Surrogate-model predictions

Calculations on cubic ZrC(100) on an orthorhombic ZnSiN₂(010) substrate with ML-predicted r²SCAN+rVV10 (remark: this method failed a lab check: work of separation) yield a work of separation of 1.62 J/m². Calculations on orthorhombic GeS(100) on a cubic RbH(110) substrate with ML-predicted r²SCAN+rVV10 yield a work of separation of 0.52 J/m². Calculations on Cmcm HfTe5(010) on I4/mcm TlSe(100) with ML-predicted r²SCAN+rVV10 (remark: this method failed a lab check: work of separation) yield a work of separation of 0.21 J/m². With ML-predicted r²SCAN+rVV10, we obtain for I4/mcm Zr2Si(101) on Fm-3m Na2Te(110) (remark: this method failed a lab check: work of separation) a work of separation of 0.88 J/m². Calculations on cubic BaNbO₃(110) on a cubic YSb(100) substrate with ML-predicted r²SCAN+rVV10 yield a work of separation of 0.9 J/m². Calculations on tetragonal Hf₂Ge(211) on a hexagonal YGa₂(11-20) substrate with ML-predicted r²SCAN+rVV10 yield a work of separation of 2.8 J/m². Calculations on cubic LaPt₂(100) on an orthorhombic BaNb₂O₆(021) substrate with ML-predicted r²SCAN+rVV10 (remark: this method failed a lab check: work of separation) yield a work of separation of 1.52 J/m². Calculations on hexagonal NbSi₂(0001) on a rhombohedral Zr₃O(0001) substrate with ML-predicted r²SCAN+rVV10 yield a work of separation of 4.29 J/m². With ML-predicted r²SCAN+rVV10, we obtain for ferroelectric orthorhombic HfO₂(100) on a rhombohedral ScBO₃(10-14) substrate a work of separation of 1.13 J/m². With ML-predicted r²SCAN+rVV10, we obtain for fcc Co(100) on a ferroelectric orthorhombic HfO₂(110) substrate (remark: this method failed a lab check: work of separation) a work of separation of 1.87 J/m². With ML-predicted r²SCAN+rVV10, we obtain for cubic BaSnO₃(100) on a chalcopyrite MgGeP₂(001) substrate a work of separation of 1.77 J/m². With ML-predicted r²SCAN+rVV10, we obtain for orthorhombic CaZrO₃(001) on a tetragonal CuGaSe₂(110) substrate a work of separation of 0.98 J/m². With ML-predicted r²SCAN+rVV10, we obtain for cubic LaSn₃(100) on an orthorhombic Pb₃O₄(100) substrate (remark: this method failed a lab check: work of separation) a work of separation of 2.54 J/m². Calculations on cubic LaH₂(111) on a cubic ScS(100) substrate with ML-predicted r²SCAN+rVV10 yield a work of separation of 0.87 J/m². Calculations on hexagonal Nb₃S₄(11-20) on a 1T-PdTe₂(0001) substrate with ML-predicted r²SCAN+rVV10 yield a work of separation of 0.59 J/m². With ML-predicted r²SCAN+rVV10, we obtain for perovskite NdScO₃(001) on a cubic ZnSe(110) substrate a work of separation of 1.19 J/m².